Machine-learning estimates, not calculations

formula & theory & work of separation [J/m²] \\
\hline
I$\bar{4}$2m Cu$_{2}$WS$_{4}$ (001)/P4/nmm BiOBr (001) stack & ML-predicted r2SCAN+rVV10 & 0.29 \\